# Surrogate-model predictions for real and hypothetical materials (not calculations)

At the ML-r²SCAN+rVV10 with HSE06 band edges level, a film of Ta (110) (Im-3m) on CaTiO₃ (001) (Pnma) (remark: this method failed a lab check) shows an electron barrier of 0.17 eV.

At the ML-r²SCAN+rVV10 with HSE06 band edges level, P4/mmm NbRu(111) on I-42m Cu2ZnSiTe4(001) (remark: this method failed a lab check) shows an electron barrier of 0.56 eV.

At the ML-r²SCAN+rVV10 with HSE06 band edges level, a film of HfSi₂ (010) (Cmcm) on VFeSb (100) (F-43m) (remark: this method failed a lab check) shows an electron barrier of 0.61 eV.

According to ML-r²SCAN+rVV10 with HSE06 band edges, a film of NbAs₂ (001) (C2/m) on PbF₂ (111) (Fm-3m), lattice match 2 (remark: this method failed a lab check) has an electron barrier of 1.64 eV.

At the ML-r²SCAN+rVV10 with HSE06 band edges level, a film of SrAg₅ (10-10) (P6/mmm) on AgGaTe₂ (110) (I-42d) (remark: this method failed a lab check) shows an electron barrier of 0.46 eV.

At the ML-r²SCAN+rVV10 with HSE06 band edges level, a film of LaPb₃ (100) (Pm-3m) on InSe (0001) (R3m) (remark: this method failed a lab check) shows an electron barrier of -0.01 eV.

At the ML-r²SCAN+rVV10 with HSE06 band edges level, Cmcm BaPd(111) on P-31m CdAs2O6(10-10), fit 2 (remark: this method failed a lab check) shows an electron barrier of 0.12 eV.

According to ML-r²SCAN+rVV10 with HSE06 band edges, a film of WN (10-10) (P-6m2) on B₆O (10-11) (R-3m) (remark: this method failed a lab check) has an electron barrier of 1.29 eV.